# Predictions of a model fitted to DFT for possibly hypothetical materials (not calculations)

## orthorhombic Yb₃Dy₂Ni₇B₅N₂ [Pmm2, no. 25]
ML-PBEsol results
intrinsic resistivity at 300 K: 39.2 μΩ-cm

## tetragonal Ca₂AlGa₂Ni [P4/mmm, no. 123]
ML-PBEsol results
intrinsic resistivity at 300 K: 22.4 μΩ-cm